## AgPbZrNbO6 in R3, (0001) surface
ML-r²SCAN results
valence band maximum below the vacuum level: 5.37 eV

## Sr6Bi2S3 (10-1) surface in C2/m
ML-r2SCAN+rVV10 results
valence band maximum below the vacuum level: 3.28 eV

## K5CuAs2 in Pmn21, (021) surface
ML-r2SCAN+rVV10 results
valence band maximum below the vacuum level: 1.74 eV

## Zr3Sn5O16 in Cmmm, (511) surface
ML-r²SCAN results
valence band maximum below the vacuum level: 7.37 eV

## ZrMo2O8 in P-3m1, (01-12) surface
ML-r²SCAN results
valence band maximum below the vacuum level: 8.71 eV

## LiCo2Br5 (010) surface in Imm2
ML-r2SCAN+rVV10 results
valence band maximum below the vacuum level: 6.68 eV

## PtSnSe4 in C2/m, (001) surface
ML-r²SCAN results
valence band maximum below the vacuum level: 5.69 eV

## La6TeO12 (11-20) surface in R-3
ML-r²SCAN results
valence band maximum below the vacuum level: 4.13 eV

## Li2CaBr4 (100) surface in P4122
ML-r2SCAN+rVV10 results
valence band maximum below the vacuum level: 7.26 eV

## CsPbCS4 in Pnma, (100) surface
ML-r2SCAN+rVV10 results
valence band maximum below the vacuum level: 4.76 eV

## TaON (100) surface in Pbca
ML-r2SCAN+rVV10 results
valence band maximum below the vacuum level: 6.96 eV

## SrZrN2 (118) surface in I41/amd
ML-r²SCAN results
valence band maximum below the vacuum level: 2.81 eV

## Mg2TaN3 (100) surface in Cmc21
ML-r²SCAN results
valence band maximum below the vacuum level: 4.89 eV

## CdSnP2 (110) surface in I-42d
ML-r2SCAN+rVV10 results
valence band maximum below the vacuum level: 5.49 eV

## Zn3TiO5 (101) surface in P4/ncc
ML-r2SCAN+U results
valence band maximum below the vacuum level: 6.41 eV

## ZnCuO2 (20-1) surface in C2/m
ML-r²SCAN results
valence band maximum below the vacuum level: 4.99 eV

## Tl3SnSe3 (110) surface in P-1
ML-r2SCAN+rVV10 results
valence band maximum below the vacuum level: 4.64 eV

## MgFe2(PO4)2 (010) surface in C2/c
ML-r2SCAN+U results
valence band maximum below the vacuum level: 5.20 eV

## LiAlOSe (010) surface in Pna21
ML-r2SCAN+rVV10 results
valence band maximum below the vacuum level: 6.05 eV

## Sr4As2Te in Pnma, (001) surface
ML-r2SCAN+rVV10 results
valence band maximum below the vacuum level: 3.12 eV

## Cs2Sn2O3 (0001) surface in R-3m
ML-r²SCAN results
valence band maximum below the vacuum level: 2.55 eV

## HgCdPCl (001) surface in Pmma
ML-r2SCAN+rVV10 results
valence band maximum below the vacuum level: 6.14 eV

## SnF3 in C2/c, (100) surface
ML-r2SCAN+rVV10 results
valence band maximum below the vacuum level: 7.57 eV

## Ca4SrSe2S3 in R-3m, (0001) surface
ML-r²SCAN results
valence band maximum below the vacuum level: 5.65 eV